Properties predicted by machine learning (not first-principles results).

Crystal & Symmetry & Method & Result \\
\hline
Ho2Rh & Pnma & ML-r2SCAN & A^U 0.6 \\
orthorhombic titanium molybdenum silicide Ti$_{2}$MoSi$_{6}$ & C222, No. 21 & ML-r2SCAN & K/G 1.15 \\
monoclinic C$_{10}$H$_{11}$BrFNO$_{3}$ & P2$_{1}$, No. 4 & ML-r2SCAN+rVV10 shifted to the HSE06 gap & birefringence in the long-wavelength limit 0.16 \\
tetragonal intermetallic Ti$_{4}$Pd$_{5}$Ru & P4/mmm, No. 123 & ML-r2SCAN & D(E$_{F}$) 0.8 per eV per atom \\
orthorhombic intermetallic HfPd$_{6}$V$_{5}$ & Cmmm, No. 65 & ML-r2SCAN & interband part of Im ε(ω) at a photon energy of 0.5 eV 72 \\
BaRhRuSi2 & I-4m2, tetragonal & ML-r2SCAN & interband part of Im ε(ω) at a photon energy of 0.5 eV 12 \\
triclinic bismuth magnesium oxide Bi$_{4}$MgO$_{8}$ & P$\bar{1}$, No. 2 & ML-r2SCAN & hole polaron effective mass 2.8 m₀ \\
Bi2Ir8O17 & Fd-3m & ML-r2SCAN & D(E$_{F}$) 0.38 per eV per atom \\
triclinic K$_{2}$In$_{2}$B$_{2}$V$_{4}$O$_{16}$(OH)$_{2}$ & P$\bar{1}$, No. 2 & ML-r2SCAN & birefringence δ 0.10 \\
rhombohedral BaHf$_{4}$(VO$_{4}$)$_{6}$ & R$\bar{3}$, No. 148 & ML-r2SCAN & vibrational free energy at 50 K 72 meV per atom \\
monoclinic intermetallic La$_{8}$Rh$_{3}$Pt$_{2}$ & C2/m, No. 12 & ML-r2SCAN & solar absorptance of an opaque sample 46 % \\
Y19ZrSi2Se8S12 & Cmc21 & ML-r2SCAN+rVV10 & interband part of Im ε(ω) at a photon energy of 1.25 eV 13 \\